Properties predicted by machine learning for possibly hypothetical materials (not calculations):

Task: estimate the ML-r2SCAN+U+rVV10 result for MnGa2Cl8 (Pc, No. 7).
Answer: hole mass 17 mₑ

Task: estimate the ML-DFT-r2SCAN result for RbThF5 (Pbcm).
Answer: estimated E_gap 7.3 eV

Q: What does ML-r2SCAN+rVV10 with HSE06 band edges give for Cr (110)/scheelite-structured CaWO4 (112)?
A: The Schottky barrier to the conduction band is 1.0 eV.

Q: What does ML-RPBE give for the (001) surface of AgSbSe2 (P4/mmm)?
A: The work function is 4.4 eV.

Task: estimate the ML-r2SCAN+rVV10 result for Rb4AuOI (Cmcm, No. 63).
Answer: hole mass 1.9 mₑ

Task: estimate the ML-DFT-r2SCAN result for Nd4Ti8CuS2O29 (P-1, No. 2).
Answer: shear elastic modulus 55 GPa

Task: estimate the ML-DFT-r2SCAN result for the (001) face of K2Al2OS3 (P-1, No. 2).
Answer: valence band maximum below the vacuum level 5.0 eV

Task: estimate the ML-r2SCAN with HSE06 band edges result for interstitial N in MgZn3Se4 (I-42m) (in the growth that favours it most) (remark: further charges may be stable).
Answer: formation energy with the Fermi level at midgap 4.0 eV